Surrogate-model predictions

With surrogate HSE06, we obtain for silver substituting for hafnium next to tungsten in place of one hafnium atom in monoclinic HfO2 (space group P21/c) a binding energy (positive if they attract) (Ag_Hf(-3) + W_Hf(0) → Ag_Hf–W_Hf(-3)) of 0.18 eV.
With ML-HSE06, we obtain for Sn on C's site next to interstitial C in 4H-SiC (space group P63mc) a binding energy (positive if they attract) (between neutral defects) of 0.85 eV.